# Properties predicted by machine learning for materials that may not exist

* hexagonal BaNi₄In₆ (P6̄m2, hexagonal): ML-r²SCAN position of the lowest plasmon resonance 11.9 eV
* ScRu2GaC (Cmcm): ML-r²SCAN position of the lowest plasmon resonance 17.7 eV
* orthorhombic CuNiCoS₄ (Imma, orthorhombic): ML-r²SCAN position of the lowest plasmon resonance 21.5 eV
* Dy2NbCoSn3 (Cmcm): ML-r²SCAN position of the lowest plasmon resonance 15.2 eV
* tetragonal La₃Ni₂PtSi₃ (P4̄m2, tetragonal): ML-r²SCAN position of the lowest plasmon resonance 13.8 eV
* NbAgSn2 (P4/mmm): ML-r²SCAN position of the lowest plasmon resonance 14.9 eV
* rhombohedral Ti₄HfO₄ (R3̄m, rhombohedral): ML-r²SCAN position of the lowest plasmon resonance 11.3 eV
* orthorhombic Rh₂Hf₃Ba₂ (Cmmm, orthorhombic): ML-r²SCAN position of the lowest plasmon resonance 10.3 eV
* trigonal Hf₃InCTe (P3̄m1, trigonal): ML-r²SCAN position of the lowest plasmon resonance 17.3 eV
* Zr2Ta2In3 (C2/m): ML-r²SCAN position of the lowest plasmon resonance 15.3 eV
* rhombohedral Zr₄Nb₄Tl₂C₅ (R3̄m, rhombohedral): ML-r²SCAN position of the lowest plasmon resonance 17.0 eV
* Sr6Ca4Cu2Ir3Pd3 (P6/mmm): ML-r²SCAN position of the lowest plasmon resonance 7.6 eV